# Predictions of a model fitted to DFT (not simulated directly)

## Si(111)/MgIn interface
ML-r2SCAN with HSE06 band edges results
remark: this method failed a lab check
n-type barrier height: 0.55 eV

## ZnO(0001)/ZrGe interface
ML-r2SCAN with HSE06 band edges results
remark: this method failed a lab check
n-type barrier height: -0.77 eV

## Si(110)/VIr interface
ML-r2SCAN with HSE06 band edges results
remark: this method failed a lab check
n-type barrier height: 0.61 eV

## Si(110)/PtSb interface, with segregated H
ML-r2SCAN with HSE06 band edges results
remark: this method failed a lab check
n-type barrier height: 0.70 eV